Values estimated by a neural network for known or invented materials (not calculations):

ML-r2SCAN+rVV10 gives 1L HfSe2 contacted by Co(0001) an unrelaxed work of separation W_sep of 1.03 J/m^2. ML-r2SCAN+rVV10 with HSE06 band edges gives 1L PdS2 contacted by Rh(100) (remark: this method failed a lab check) an electron Schottky barrier of 0.78 eV.